Surrogate-model predictions

surrogate r2SCAN+rVV10 gives Fm-3m AcH2(111) on Fm-3m RbH(100) (remark: this method failed a lab check: work of separation) a work of separation W<sub>sep</sub> of 0.3 J m-2.
surrogate r2SCAN+rVV10 gives R-3m RbDyS<sub>2</sub>(0001) with a Fm-3m Cs<sub>2</sub>SnCl<sub>6</sub>(110) overlayer a work of separation W<sub>sep</sub> of 0.2 J m-2.
surrogate r2SCAN+rVV10 gives P63/mmc Ru2B3(10-11) on P6/mmm TiB2(0001) a work of separation W<sub>sep</sub> of 6 J m-2.
surrogate r2SCAN+rVV10 predicts that AgMg(110) deposited on GeO<sub>2</sub>(110) (rutile type) (remark: this method failed a lab check: a work of adhesion's change between two substrates) has a work of separation W<sub>sep</sub> of 1.6 J m-2.
surrogate r2SCAN+rVV10 predicts that Fd-3m LaRu2(110) on P-43m Cu3NbS4(110) (remark: this method failed a lab check: work of separation) has a work of separation W<sub>sep</sub> of 2.7 J m-2.
surrogate r2SCAN+rVV10 predicts that Fm-3m Yb(111) on P63/mmc Zr(0001) has a work of separation W<sub>sep</sub> of 2.3 J m-2.
surrogate r2SCAN+rVV10 gives Pnnm Bi<sub>2</sub>O<sub>2</sub>S(021) with a P-3m1 SrZn<sub>2</sub>P<sub>2</sub>(0001) overlayer a work of separation W<sub>sep</sub> of 0.7 J m-2.
surrogate r2SCAN+rVV10 predicts that P6<sub>3</sub>/mmc Ti<sub>2</sub>GaN(0001) with a Fm-3m Co<sub>2</sub>FeAl(111) overlayer has a work of separation W<sub>sep</sub> of 5 J m-2.
surrogate r2SCAN+rVV10 gives Pb(001) deposited on Zr-terminated orthorhombic perovskite-type CaZrO<sub>3</sub>(010) (remark: this method failed a lab check: a work of adhesion's change between two substrates) a work of separation W<sub>sep</sub> of 0.5 J m-2.
surrogate r2SCAN+rVV10 predicts that Ti(0001) on SiO2(0001) (quartz structure) (remark: this method failed a lab check: a work of adhesion's change between two substrates) has a work of separation W<sub>sep</sub> of 0.4 J m-2.
surrogate r2SCAN+rVV10 predicts that P63/mcm Zr5Ge3(10-10) on Pm-3m NbRh3(110) has a work of separation W<sub>sep</sub> of 4.8 J m-2.
surrogate r2SCAN+rVV10 predicts that Pnma SnSe(100) with a Fm-3m Co<sub>2</sub>MnSi(211) overlayer (remark: this method failed a lab check: work of separation) has a work of separation W<sub>sep</sub> of 1.6 J m-2.
surrogate r2SCAN+rVV10 predicts that Fm-3m ThN(111) with a Pmn2<sub>1</sub> TaIrTe<sub>4</sub>(001) overlayer has a work of separation W<sub>sep</sub> of 1.9 J m-2.
surrogate r2SCAN+rVV10 predicts that P4<sub>2</sub>/n Hf<sub>3</sub>Ge(100) with a P-6m2 NbN(10-10) overlayer has a work of separation W<sub>sep</sub> of 3.8 J m-2.
surrogate r2SCAN+rVV10 predicts that Fd-3m YNi2(100) on Fm-3m NbC(100) has a work of separation W<sub>sep</sub> of 2.9 J m-2.
surrogate r2SCAN+rVV10 gives P2<sub>1</sub>/m ZrSe<sub>3</sub>(001) with an Imm2 Cu<sub>2</sub>SnTe<sub>3</sub>(010) overlayer (remark: this method failed a lab check: work of separation) a work of separation W<sub>sep</sub> of 0.2 J m-2.
surrogate r2SCAN+rVV10 predicts that P-6m2 TaN(10-10) on P63/mmc InGaO3(0001) (remark: this method failed a lab check: work of separation) has a work of separation W<sub>sep</sub> of 1.1 J m-2.
surrogate r2SCAN+rVV10 gives Cmcm Nb<sub>2</sub>B<sub>3</sub>(111) with a P6<sub>3</sub>/mmc Ti(0001) overlayer a work of separation W<sub>sep</sub> of 4.7 J m-2.
surrogate r2SCAN+rVV10 gives Pt₂Ge₃ (201) grown on Cs₂PtCl₆ (110) (remark: this method failed a lab check: work of separation) a work of separation W<sub>sep</sub> of 0.4 J m-2.
surrogate r2SCAN+rVV10 gives I41md TaAs(101) on Imma Zn2SnO4(100) [spinel (110)] (remark: this method failed a lab check: work of separation) a work of separation W<sub>sep</sub> of 2.6 J m-2.
surrogate r2SCAN+rVV10 gives Pm-3m TbMg(100) with an I4/mcm CuAl<sub>2</sub>(101) overlayer a work of separation W<sub>sep</sub> of 2.7 J m-2.
surrogate r2SCAN+rVV10 predicts that Fd-3m Pd<sub>13</sub>Te<sub>3</sub>(100) with a Fm-3m Pb(111) overlayer has a work of separation W<sub>sep</sub> of 2.3 J m-2.
surrogate r2SCAN+rVV10 gives P4/mbm Nb<sub>3</sub>B<sub>2</sub>(100) with a Pm-3m ScAl<sub>3</sub>(100) overlayer a work of separation W<sub>sep</sub> of 3.8 J m-2.
surrogate r2SCAN+rVV10 gives Pm-3m FeRh(111) on Fm-3m BaTe(100) (remark: this method failed a lab check: work of separation) a work of separation W<sub>sep</sub> of 1.4 J m-2.
surrogate r2SCAN+rVV10 gives Fm-3m PbS(100) with a P4/nmm BaHI(001) overlayer a work of separation W<sub>sep</sub> of 0.2 J m-2.
surrogate r2SCAN+rVV10 gives I4/mcm Nb5Ge3(110) on C2/c Ta6S(10-1) a work of separation W<sub>sep</sub> of 4 J m-2.
surrogate r2SCAN+rVV10 gives P4/nmm AgLaOS(001) with a Fm-3m GeTe(110) overlayer a work of separation W<sub>sep</sub> of 1 J m-2.
surrogate r2SCAN+rVV10 gives Pm-3m ScAl3(110) on P-43m Cu3TaTe4(100) (remark: this method failed a lab check: work of separation) a work of separation W<sub>sep</sub> of 1.2 J m-2.
surrogate r2SCAN+rVV10 predicts that Cmcm Y3Ge4(001) on I4/mcm Co2B(101) has a work of separation W<sub>sep</sub> of 3.2 J m-2.
surrogate r2SCAN+rVV10 gives P63/mmc NiSb(0001) on P63/mmc Zr2InN(0001) a work of separation W<sub>sep</sub> of 4.5 J m-2.
surrogate r2SCAN+rVV10 predicts that Mo(110) deposited on C49-type HfSi<sub>2</sub>(111) (remark: this method has passed no lab check, and failed one on pairs that react) has a work of separation W<sub>sep</sub> of 4.3 J m-2.
surrogate r2SCAN+rVV10 predicts that Ru(0001) deposited on valentinite-type Sb<sub>2</sub>O<sub>3</sub>(100) (remark: this method failed a lab check: a work of adhesion's change between two substrates) has a work of separation W<sub>sep</sub> of 0.8 J m-2.